BeCl2 (Ibam), Te on Cl's site, in the growth that favours it most
functional: ML-r2SCAN+rVV10 with HSE06 band edges
remark: further charges may be stable
ΔHf (EF = E_VBM + Eg/2): 1.99 eV

AlN (P63mc), V on Al's site, in the growth that favours it most
functional: ML-r2SCAN with HSE06 band edges
remark: further charges may be stable
ΔHf (EF = E_VBM + Eg/2): 1.63 eV

LaSe2 (P21/c), Al on Se's site, in the growth that favours it most
functional: ML-r2SCAN+rVV10 with HSE06 band edges
remark: further charges may be stable
ΔHf (EF = E_VBM + Eg/2): 2.39 eV

Ca3NdTbTe2Se3 (R3m), Tb vacancy, in the growth that favours it most
functional: ML-r2SCAN+rVV10 with HSE06 band edges
remark: further charges may be stable
ΔHf (EF = E_VBM + Eg/2): 0.47 eV

KSb2 (C2/m, monoclinic), arsenic dopant on an antimony site (AsSb), in the growth regime where the defect forms most readily
functional: ML-r2SCAN+rVV10 with HSE06 band edges
remark: further charges may be stable
ΔHf (EF = E_VBM + Eg/2): -0.04 eV

Ba4AgAuO6 (Cmcm, orthorhombic), potassium dopant on a barium site (KBa), in the growth regime where the defect forms most readily
functional: ML-r2SCAN with HSE06 band edges
remark: further charges may be stable
ΔHf (EF = E_VBM + Eg/2): -0.49 eV

CaHfS3 (Pnma), Nb on Hf's site, in the growth that favours it most
functional: ML-r2SCAN with HSE06 band edges
remark: further charges may be stable
ΔHf (EF = E_VBM + Eg/2): 0.76 eV

GeNb2O6 (C2/c, monoclinic), aluminum dopant on a germanium site (AlGe)
functional: an ML model of the study of a defect (r2SCAN, against HSE06's band edges)
remark: further charges may be stable
E_form (mid-gap Fermi level, growth conditions favoring the defect): 1.02 eV

MnReSnO8 (Cmcm, orthorhombic), tin vacancy (VSn), in the growth regime where the defect forms most readily
functional: ML-r2SCAN with HSE06 band edges
remark: further charges may be stable
ΔHf (EF = E_VBM + Eg/2): 5.40 eV

K3Al2As3 (P21/m, monoclinic), aluminum vacancy (VAl), in the growth regime where the defect forms most readily
functional: ML-r2SCAN+rVV10 with HSE06 band edges
remark: further charges may be stable
ΔHf (EF = E_VBM + Eg/2): 1.36 eV

orthorhombic perovskite NdInO3, sodium interstitial (Na_{i})
functional: an ML model of the study of a defect (r2SCAN, against HSE06's band edges)
remark: further charges may be stable
E_form (mid-gap Fermi level, growth conditions favoring the defect): 2.55 eV

MgSnP2 (I-42d, tetragonal), aluminum dopant on a tin site (AlSn), in the growth regime where the defect forms most readily
functional: ML-r2SCAN with HSE06 band edges
remark: further charges may be stable
ΔHf (EF = E_VBM + Eg/2): 0.57 eV